# Predictions of a model fitted to DFT for possibly hypothetical materials (not calculations)

* titanium silicon carbide/O-terminated diamond(111) Schottky junction: ML-r2SCAN areal energy density of the interface -6.82 J/m^2
* Ca3Au/6H-SiC(000-1) Schottky junction: ML-r2SCAN areal energy density of the interface 1.37 J/m^2
* erbium antimonide/boron phosphide (110) Schottky junction: ML-r2SCAN areal energy density of the interface 1.49 J/m^2
* WNi4/indium arsenide (110) Schottky junction: ML-r2SCAN areal energy density of the interface 0.90 J/m^2
* ZrNi3/Ga2AsP(110) Schottky junction: ML-r2SCAN areal energy density of the interface 0.70 J/m^2
* zirconium carbide/indium arsenide (110) Schottky junction: ML-r2SCAN areal energy density of the interface 0.41 J/m^2
* PdSn3/zinc oxide (000-1) Schottky junction: ML-r2SCAN areal energy density of the interface 0.88 J/m^2
* MnSi on GaN(000-1): ML-r2SCAN areal energy density of the interface 2.35 J/m^2
* MoNi4/AlGaAs2(110) Schottky junction: ML-r2SCAN areal energy density of the interface 0.85 J/m^2
* HfRh3/diamond(001) Schottky junction: ML-r2SCAN areal energy density of the interface 3.97 J/m^2
* ScAl3 on GaSb(110): ML-r2SCAN areal energy density of the interface 0.77 J/m^2
* Mo3Os/beryllium telluride (001) Schottky junction: ML-r2SCAN areal energy density of the interface 1.74 J/m^2
* vanadium nitride/gallium arsenide (001) Schottky junction: ML-r2SCAN areal energy density of the interface 0.91 J/m^2
* Ta2Se/H-terminated diamond(001) Schottky junction: ML-r2SCAN areal energy density of the interface 0.58 J/m^2
* Be5Au/silicon(001) Schottky junction, with Hf segregation: ML-r2SCAN areal energy density of the interface 0.77 J/m^2
* molybdenum mononitride/silicon(111) Schottky junction, with S segregation: ML-r2SCAN areal energy density of the interface -3.09 J/m^2
* ScRu on Si(111), with segregated In: ML-r2SCAN areal energy density of the interface -0.45 J/m^2
* ErPt2 on GaAs(110): ML-r2SCAN areal energy density of the interface 0.49 J/m^2
* TaPd3/Ga2AsP(001) Schottky junction: ML-r2SCAN areal energy density of the interface 0.67 J/m^2
* Sr5Si3/aluminum nitride (0001) Schottky junction: ML-r2SCAN areal energy density of the interface 1.58 J/m^2
* PdSi on ZnTe(110): ML-r2SCAN areal energy density of the interface 0.79 J/m^2
* TiAl2/6H-SiC(000-1) Schottky junction: ML-r2SCAN areal energy density of the interface 1.59 J/m^2
* V3Ge/zinc oxide (000-1) Schottky junction: ML-r2SCAN areal energy density of the interface -1.15 J/m^2
* niobium-germanium/zinc oxide (10-10) Schottky junction: ML-r2SCAN areal energy density of the interface 0.19 J/m^2